All results below come from a machine-learned surrogate that estimates what the named method would give; none is a calculation or measurement. Some random noise has been added.

If surrogate HSE06 is used for one Se atom in place of a host Si atom with the Al interstitial as its nearest neighbour in SiGe (F-43m), the resulting pairing energy (isolated neutral defects minus neutral pair, positive if bound) is 1.6 eV.
In the case of CuPd(110) on IrO2(100) (rutile structure) with H impurities at 1.2e15 cm⁻² between them (remark: not checked against measurements), the interfacial work of separation (both surfaces relaxed, impurity retained by the one that binds it more strongly) from surrogate r2SCAN is 1.2 J/m².
For the complex formed when interstitial Fe joins a monovacancy with one Se substituted in its first shell in Ge (Fd-3m), the surrogate HSE06 trapping energy (energy released when the neutral cluster binds one more neutral interstitial) is 3.1 eV.
Note that the surrogate r2SCAN segregation energy (minimum dopant energy over interface sites minus its energy within the semiconductor) for the B_i defect at the interface of La5Si3 on Si(001) (remark: an idealized interface) is about -3.27 eV.
With the surrogate r2SCAN functional, the work of separation after relaxation for the TiN(001)-on-pseudobrookite-type Ta3N5(110) interface carrying 1.2e15 atoms/cm² of Cl (remark: not checked against measurements) works out to 0.3 J/m2.
Turning to one Al atom in an interstitial position at the interface of Ge(110) with an overlayer of ScSi (remark: an idealized interface), the surrogate r2SCAN interfacial segregation energy amounts to -3.37 eV.
If you need the binding energy (energy released when two neutral defects form a neutral pair) for the V_Se defect in the first coordination shell of an added Hf atom on top of the layer in monolayer WSe2, surrogate HSE06 gives 2.9 eV.
The table lists the surrogate HSE06 pair dissociation energy (energy needed to split the neutral pair into isolated neutral defects) for zinc-blende CdTe containing an interstitial F atom and a single Au atom replacing Cd as nearest neighbours as about 0.5 eV.
Turning to F at an interstitial site where NiGe (MnP type) meets Ge(001) (remark: an idealized interface), the surrogate r2SCAN segregation energy (best interface site versus semiconductor bulk, negative values favour pile-up) amounts to -0.9 eV.
